None of the values below was calculated or measured; each is a machine-learned estimate of what the named method would yield. Some random noise has been added.

The relaxed adhesion energy (work per area to split the interface, minimized over which surface keeps the impurity) for the cobalt(0001)-on-molybdenum disilicide-type tungsten disilicide (001) interface carrying magnesium at 13.0 atoms per nm² (remark: not checked against measurements), according to estimated DFT-r2SCAN, is about 2.17 J m⁻².
For reference, the estimated DFT-r2SCAN relaxed work of separation for the silver(111)-on-rhenium diboride-type rhenium diboride (11-20) interface carrying 4.7 atoms/nm² of carbon (remark: not checked against measurements) is 1.5 J m⁻².
Checked the estimated DFT-r2SCAN relaxed separation work (lower of the values for leaving the impurity on the film or on the substrate) for Ti-terminated 211 MAX-type Ti2AlN(0001) coated with bismuth(0001), with 6.5e14 magnesium atoms per square centimetre at the boundary (remark: not checked against measurements) and got about 1.8 J m⁻².
Note that the estimated DFT-r2SCAN interfacial work of separation (both surfaces relaxed, impurity retained by the one that binds it more strongly) for tantalum(110) on fluorite-type strontium fluoride (111) with 4.3e14 atoms/cm² of carbon trapped beneath the film (remark: not checked against measurements) is about 0.65 J m⁻².
The short answer is that the estimated r²SCAN+rVV10 work of separation (relaxed separated slabs minus the joined interface, per unit area, with the impurity on its preferred side) for an interface holding chromium at 4.7 atoms per nm² between Al3Sc(111) and silicon carbide (11-20) (4H type) (remark: this method failed its lab check) is 3.0 J m⁻².
